Machine-learning estimates, not calculations

Crystal  Case  Method  Binding energy (positive if they attract) (Ca_Si(+1) + H_i(+1) → Ca_Si–H_i(+2)) [eV]
α-quartz SiO2  H_i-Ca_Si complex  ML-HSE  1.09